formula, space group, system, functional, remark, result
Cs13Pa2Ag3S19, C2/c, -, ML-HSE06, -, predicted E_g 2.45 eV
35.4Al₂O₃–45.8SrO–15.3TiO₂–3.5Ga₂O₃ glass (mol%), -, -, ML-HSE06, a learned potential made the glass, predicted electronic band gap taking tail states into account 4.84 eV
Ga₂S₅, C2/c, -, "ML-r2SCAN, averaged at 300 K, over all directions", -, direction-averaged hole mass 1.83 m0
ScZr₇, Fm3̄m, -, ML-r2SCAN, -, predicted E_g 0.00 eV
cubic MgAg(100) contact to cubic KBr(100), -, -, ML-r2SCAN+rVV10 with HSE06 band edges, this method failed a lab check, n-type Schottky barrier 1.54 eV
KBe₂B₂O₄(BO₃), Pmn2₁, -, ML-r2SCAN, -, effective mass of electrons 0.63 m0
amorphous Te82La11Cu7 oxide, -, -, ML-r2SCAN+rVV10, a learned potential made the glass, Young's modulus 45.1 GPa
Tl(0001) on N-terminated MoN(112̄0) (δ-MoN type), -, -, ML-r2SCAN+rVV10, this method failed a lab check, work of separation 0.73 J/m2
"InGaP (In fraction 0.9375)/AlAsSb (Sb fraction 0.0625), (001) orientation, at the in-plane lattice constant of In₀.₂₅Ga₀.₇₅As", -, -, ML-HSE06 + SOC, this method failed a lab check, valence band offset (first layer relative to the second layer) -0.01 eV
C₇H₆BrNO, P2₁2₁2₁, -, ML-r2SCAN, -, static dielectric constant 4.06
Rh4ZrO8, F-43m, (100) surface, ML-r2SCAN, -, E_vac − E_VBM 4.64 eV
Y in the W matrix (T = 500 K), -, -, ML-r2SCAN, -, grain boundary segregation free energy -1.87 eV